Estimates for ideal, clean interfaces

| compound | theory | remark | result |
|---|---|---|---|
| P4/mmm Sr2Nb5O9(001) on Fm-3m Pt(100) | ML-r2SCAN+rVV10 | - | separation work 2.37 J m⁻² |
| Cmcm Nb2B3(111) on Fm-3m Al(110) | ML-r2SCAN+rVV10 | - | separation work 2.75 J m⁻² |
| P21/m TaS3(10-2) on R-3m NaTlO2(10-14) | ML-r2SCAN+rVV10 | this method failed a lab check: work of separation | separation work 0.27 J m⁻² |
| BAs (110) deposited on Zr₃GeO₈ (001) | ML-r2SCAN+rVV10 | - | separation work 1.35 J m⁻² |
| YbHg (110) deposited on cubic ZnS (100) | ML-r2SCAN+rVV10 | this method failed a lab check: work of separation | separation work 1.69 J m⁻² |
| Ca (111) deposited on TaN (10-10) (P-62m) | ML-r2SCAN+rVV10 | - | separation work 2.91 J m⁻² |
| Ti₂AlN (0001) deposited on LaCu₂ (10-10) | ML-r2SCAN+rVV10 | - | separation work 3.75 J m⁻² |
| Pm-3m ZrRu(110) on P63/mmc CuS(0001) | ML-r2SCAN+rVV10 | - | separation work 3.08 J m⁻² |
| V (110) on a molybdenum disilicide-type WSi₂ (110) substrate | ML-r2SCAN+rVV10 | this method has passed no lab check, and failed one on pairs that react | ideal work of separation (W_sep) 5.04 J m⁻² |
| Ag (110) deposited on MgCu₂ (111) | ML-r2SCAN+rVV10 | - | separation work 2.41 J m⁻² |
| TaAs (001) deposited on HgPo (110) | ML-r2SCAN+rVV10 | - | separation work 2.36 J m⁻² |
| K (110) on a ZrO₂ (001) (baddeleyite type) substrate | ML-r2SCAN+rVV10 | this method failed a lab check: a work of adhesion's change between two substrates | ideal work of separation (W_sep) 0.7 J m⁻² |
| Pd (111) deposited on Na₃Sb (0001) | ML-r2SCAN+rVV10 | this method failed a lab check: work of separation | separation work 1.48 J m⁻² |
| P6/mmm FeSn(0001) on P-3m1 Co2AlSi2(0001) | ML-r2SCAN+rVV10 | - | separation work 3.17 J m⁻² |
| YMg (100) deposited on CeO₂ (110) | ML-r2SCAN+rVV10 | this method failed a lab check: work of separation | separation work 3.35 J m⁻² |
| MgAs₄ (101) deposited on La₂Si₂O₇ (001) | ML-r2SCAN+rVV10 | - | separation work 0.97 J m⁻² |
| ZrPtGe (001) deposited on AlP (111)A | ML-r2SCAN+rVV10 | this method failed a lab check: work of separation | separation work 2.59 J m⁻² |
| CaZnF₄ (101) deposited on Ba₃Nb₂O₈ (01-12) | ML-r2SCAN+rVV10 | - | separation work 1.04 J m⁻² |
| Ir (111) deposited on ZnTiO₃ (0001) | ML-r2SCAN+rVV10 | this method failed a lab check: work of separation | separation work 1.31 J m⁻² |
| Fe₃Si (100) deposited on SrTiO₃ (110) | ML-r2SCAN+rVV10 | this method failed a lab check: work of separation | separation work 1.87 J m⁻² |
| MgPd (100) deposited on PrMg (100) | ML-r2SCAN+rVV10 | - | separation work 2.86 J m⁻² |
| R-3c Ni3C(10-14) on Fm-3m Rh(111) | ML-r2SCAN+rVV10 | - | separation work 4.18 J m⁻² |
| Fe (110) on a W5Si3-type W₅Si₃ (101) substrate | ML-r2SCAN+rVV10 | this method has passed no lab check, and failed one on pairs that react | ideal work of separation (W_sep) 4.61 J m⁻² |
| Pm (0001) deposited on CoSn (20-21) | ML-r2SCAN+rVV10 | - | separation work 2.84 J m⁻² |
| Ti₃Al (0001) deposited on NbSi₂ (0001) | ML-r2SCAN+rVV10 | - | separation work 4.73 J m⁻² |
| I4/mmm TiAl3(001) on Cmce CoGe2(201) | ML-r2SCAN+rVV10 | - | separation work 3.29 J m⁻² |
| ZrRh₃ (110) deposited on Ca₂SnO₄ (101) | ML-r2SCAN+rVV10 | this method failed a lab check: work of separation | separation work 2.13 J m⁻² |
| CuAu (101) on a TaN (10−11) (ε-TaN type) substrate | ML-r2SCAN+rVV10 | this method has passed no lab check, and failed one on pairs that react | ideal work of separation (W_sep) 2.66 J m⁻² |
| Li₃NbO₄ (110) deposited on AgBr (110) | ML-r2SCAN+rVV10 | - | separation work 0.47 J m⁻² |
| Fm-3m La(100) on R-3 MgTiO3(0001) | ML-r2SCAN+rVV10 | this method failed a lab check: work of separation | separation work 1.81 J m⁻² |
| ZrGe (010) deposited on HfB₂ (10-11) | ML-r2SCAN+rVV10 | - | separation work 3.08 J m⁻² |
| CaF₂ (111) deposited on rhombohedral InSe (0001) | ML-r2SCAN+rVV10 | - | separation work 0.32 J m⁻² |